Task: estimate the ML-HSE06 hybrid DFT result for the Zn vacancy (V_Zn) in ZnBeSi2N4 (P3221, trigonal) (remark: further charges may be stable).
Answer: trap depth Ec − Et (0/-) 4.17 eV

Task: estimate the ML-r2SCAN meta-GGA result for scandium ruthenium platinum boride (ScRuPtB2) (I-4m2, tetragonal).
Answer: r.m.s. Fermi speed 5.91 ×10⁵ m/s